Output of a DFT surrogate for possibly hypothetical materials (not first-principles results)

Formula, Symmetry, Theory, Remark, Result
amorphous La80Ni20 oxynitride with 89% N, -, ML-r2SCAN+rVV10, a learned potential made the glass, formation energy -1.58 eV/atom
rhombohedral BiCoSe2, R-3m, ML-r2SCAN+rVV10, -, energy of formation -0.28 eV per atom
rhombohedral Sc3N2H3(0001) surface, R-3, an ML model of the study of adsorption in HSE06+D4 (starting from r2SCAN+rVV10's structures), -, adsorption energy of CO by HSE06+D4 -0.76 eV
NiAl(110) on Sc2Si2O7(111) (thortveitite structure), -, ML-r2SCAN+rVV10, this method failed a lab check, work of separation 0.82 J/m²